Estimated by a model fitted to DFT

Within ML-r2SCAN, I migration by the interstitial mechanism in YF3 (Pnma) (orthorhombic, charge -1) is found to have a migration barrier of 0.96 eV.

Within surrogate HSE06, N(i)–C(O) in bixbyite indium(III) oxide (Ia-3, #206) (remark: shallow levels aren't counted) is found to have a (3+/1+) transition level above the valence band of 2.57 eV.

Within ML-predicted HSE06, Lu(Mo)–Ag(Mo) in molybdenite (molybdenum disulphide) (P63/mmc, #194) is found to have an association energy (neutral defects, positive if bound) of 0.58 eV.

Within ML-HSE06, Cr(i)–N(O) in monoclinic zirconium dioxide is found to have an association energy ((N(O)-Cr(i))^• formed from N(O)′ + Cr(i)^••, positive if bound) of 1.12 eV.

Within ML-r2SCAN, interstitial Ca (Ca(i)) diffusion in rhombohedral lithium tantalate (doubly positive) is found to have a migration barrier of 2.06 eV.

Pd on Si's site next to interstitial vanadium (V, which isn't a vacancy) in diamond cubic Si (Fd-3m) was studied in ML-predicted HSE06, where its association energy (neutral defects, positive if bound) equals 1.6 eV.

Interstitial C (C(i)) diffusion in rhombohedral yttrium oxyfluoride (doubly positive) was studied in surrogate r2SCAN, where its migration barrier equals 1.19 eV.

Interstitial Hf (Hf(i)) diffusion in wurtzite beryllia (doubly positive) was studied in surrogate r2SCAN, where its migration barrier equals 2.15 eV.

C on Te's site next to I on Te's site in zinc-blende CdTe (F-43m) was studied in ML-HSE06, where its association energy ((C(Te)-I(Te))^• formed from C(Te)^× + I(Te)^•, positive if bound) equals 0.27 eV.

Within surrogate r2SCAN, S migration by the vacancy mechanism in Y3Al5O12 (Ia-3d) (garnet, on O's site, paired with a vacancy of O, charge +2) is found to have a migration barrier of 1.81 eV.

Within ML-HSE06, Ti migration by the interstitial mechanism in Y2O3 (Ia-3) (bixbyite, charge 0) is found to have a migration barrier of 1.56 eV.

Cl(i)–Ga(O) in wurtzite zinc(II) oxide (P63mc, #186) was studied in surrogate HSE06 (remark: shallow levels aren't counted), where its (2+/0) transition level above the valence band equals 1.27 eV.

Within ML-estimated HSE06, F(i)–Ag(Si) in 4H-silicon carbide is found to have an association energy (neutral defects, positive if bound) of 2.5 eV.

Within ML-predicted r2SCAN, Y migration by the interstitial mechanism in WS2 (P63/mmc) (bulk 2H, charge +3) is found to have a migration barrier of 1.44 eV.

C on As's site next to Ga on As's site in zinc-blende GaAs (F-43m) was studied in estimated HSE06 (remark: shallow levels aren't counted), where its (0/1−) acceptor level below the conduction band equals 0.91 eV.

Within ML-estimated r2SCAN, V(Se)-mediated Te(Se) diffusion in zinc-blende ZnSe (doubly positive) is found to have a migration barrier of 1.89 eV.